Estimated by a model fitted to DFT

Task: estimate the estimated r2SCAN+rVV10 result for a film of Sb(0001) on C40-structured VSi2(0001) (remark: this method has passed no lab check, and failed one on pairs that react).
Answer: work of separation 1.25 J/m²

Q: What does estimated r2SCAN+rVV10 give for a film of rutile IrO2(100) on L10 NbIr(101)?
A: The work of separation is 4 J/m².

Q: What does estimated r2SCAN+rVV10 give for a film of cubic ScNiSb(110) on perovskite SrBiO3(010)?
A: The work of separation is 2.96 J/m².

Task: estimate the estimated r2SCAN+rVV10 result for a film of tetragonal TaMoN(001) on B2 PrMg(100).
Answer: work of separation 1.94 J/m²

Task: estimate the estimated r2SCAN+rVV10 result for a film of fcc Al(111) on chalcopyrite AgGaTe2(110) (remark: this method failed a lab check: work of separation).
Answer: work of separation 0.76 J/m²

Q: What does estimated r2SCAN+rVV10 give for a film of cubic ScPdSb(110) on cubic La2Hf2O7(110)?
A: The work of separation is 1 J/m².

Task: estimate the estimated r2SCAN+rVV10 result for a film of L12 HfIr3(110) on tetragonal Hf5Te4(110).
Answer: work of separation 3.23 J/m²

Task: estimate the estimated r2SCAN+rVV10 result for a film of tetragonal Ta2Ni(110) on hexagonal WC(10-10).
Answer: work of separation 5.88 J/m²

Task: estimate the estimated r2SCAN+rVV10 result for a film of bcc K(111) on rhombohedral Sb2Te2Se(0001) (remark: this method failed a lab check: work of separation).
Answer: work of separation 0.79 J/m²

Q: What does estimated r2SCAN+rVV10 give for a film of C15 YPt2(110) on hexagonal Ti(0001)?
A: The work of separation is 4.42 J/m².

Q: What does estimated r2SCAN+rVV10 give for a film of orthorhombic RuAs2(010) on orthorhombic TcP3(100)?
A: The work of separation is 2.41 J/m².

Task: estimate the estimated r2SCAN+rVV10 result for a film of tetragonal W5Si3(100) on tetragonal TaAs(001).
Answer: work of separation 4.66 J/m²

Q: What does estimated r2SCAN+rVV10 give for a film of hexagonal WC(10-11) on rhombohedral Ca2PI(0001) (remark: this method failed a lab check: work of separation)?
A: The work of separation is 0.44 J/m².

Q: What does estimated r2SCAN+rVV10 give for a film of tetragonal Pd4S(110) on tetragonal FePt(001)?
A: The work of separation is 4.14 J/m².

Task: estimate the estimated r2SCAN+rVV10 result for a film of tetragonal Cu2CdSiTe4(001) on cubic BaO(100).
Answer: work of separation 0.6 J/m²

Task: estimate the estimated r2SCAN+rVV10 result for a film of delafossite PtCoO2(01-12) on A15 Nb3Au(111).
Answer: work of separation 3.6 J/m²

Task: estimate the estimated r2SCAN+rVV10 result for a film of β′-TaRu(101) on monoclinic NbSb2(001).
Answer: work of separation 3.56 J/m²

Task: estimate the estimated r2SCAN+rVV10 result for a film of cubic CsF(110) on hexagonal AlN(10-10).
Answer: work of separation 1.12 J/m²

Q: What does estimated r2SCAN+rVV10 give for a film of WC-type MoP(10-10) on rhombohedral NiS(11-20)?
A: The work of separation is 1.55 J/m².

Task: estimate the estimated r2SCAN+rVV10 result for a film of fcc Pt(100) on hexagonal perovskite Ba5Nb4O15(0001) (remark: this method failed a lab check: work of separation).
Answer: work of separation 0.72 J/m²

Task: estimate the estimated r2SCAN+rVV10 result for a film of tetragonal WSi2(001) on hexagonal Nd(0001).
Answer: work of separation 3.43 J/m²

Q: What does estimated r2SCAN+rVV10 give for Fd-3m NdPt2(110) on I4/mcm V5Si3(100)?
A: The work of separation is 4.02 J/m².

Q: What does estimated r2SCAN+rVV10 give for Fm-3m Co(110) on P41212 SiO2(100) (remark: this method failed a lab check: work of separation)?
A: The work of separation is 2.52 J/m².

Q: What does estimated r2SCAN+rVV10 give for a film of cubic SrF2(111) on rhombohedral GeSb2Te4(0001)?
A: The work of separation is 0.27 J/m².

Task: estimate the estimated r2SCAN+rVV10 result for a film of monoclinic SrBi2O4(100) on tetragonal InGaAs2(100) [zincblende (110)].
Answer: work of separation 0.63 J/m²

Q: What does estimated r2SCAN+rVV10 give for a film of cubic YMg(110) on cubic KMgF3(100) (remark: this method failed a lab check: work of separation)?
A: The work of separation is 0.61 J/m².

Task: estimate the estimated r2SCAN+rVV10 result for a film of cubic MgPd(110) on L12 Ni3Si(111).
Answer: work of separation 3.2 J/m²

Q: What does estimated r2SCAN+rVV10 give for P63/m Ti3Se4(10-10) on Fd-3m Fe3O4(110)?
A: The work of separation is 2.01 J/m².

Q: What does estimated r2SCAN+rVV10 give for I4/mmm NbGa3(112) on P3221 SiO2(10-10) (remark: this method failed a lab check: work of separation)?
A: The work of separation is 2.39 J/m².

Q: What does estimated r2SCAN+rVV10 give for a film of γ′-Cu3Al(021) on orthorhombic LaAsTe(100) (remark: this method failed a lab check: work of separation)?
A: The work of separation is 1.47 J/m².

Task: estimate the estimated r2SCAN+rVV10 result for Pbam Ru5Si3(010) on P63/mmc Pr(0001).
Answer: work of separation 3.68 J/m²

Q: What does estimated r2SCAN+rVV10 give for a film of cubic V3Ge(111) on palmierite-type Ba3V2O8(0001) (remark: this method failed a lab check: work of separation)?
A: The work of separation is 1.04 J/m².